CaLa3Zn2In3Sn [P4mm] | ML-r2SCAN | electronic density of states at the Fermi level N(E_F): 0.429 per eV per atom
orthorhombic P2Te3 [Pnn2] | ML-r²SCAN+rVV10 | elastic modulus: 24.6 GPa
monoclinic Ag2ZnGeTe2S2 [Cm] | ML-r2SCAN | estimated lowest direct bandgap: 0.36 eV
hexagonal VTi [P-6m2] | ML-r2SCAN | imaginary part of the interband dielectric function at 0.5 eV: 71
orthorhombic Ti4PtN2 [Cmcm] | ML-r2SCAN | elastic stiffness constant C33: 390 GPa
CaSnP2 [I-42d] | ML-r²SCAN+rVV10 and r²SCAN | highest longitudinal piezoelectric coefficient g: 213 mV m/N
amorphous tin indium gallium oxide (In/(Sn+In+Ga) = 0.27, Ga/(Sn+In+Ga) = 0.13) | ML-r²SCAN with HSE06's shift (remark: a learned potential made the glass; this method failed a lab check) | refractive index (633 nm): 2.075
orthorhombic ScNiMg2 [Cmcm] | ML-r2SCAN | Debye temperature T_D: 351 K